Learned estimates of DFT results for real and hypothetical materials (not first-principles results).

We ran ML-r²SCAN on GdHg$_2$ [Fd-3m, cubic] and found that its reflectance (633 nm) is 58.9 %.
We ran ML-r²SCAN on Mg4In3Sn [R-3m] and found that its reflectance (633 nm) is 77.0 %.
When Ti$_4$InSn [P4/mbm, tetragonal] is calculated with ML-r²SCAN, the reflectance (633 nm) is 53.2 %.
We ran ML-r²SCAN on La$_2$AuGa$_7$ [P-4m2, tetragonal] and found that its reflectance (633 nm) is 62.7 %.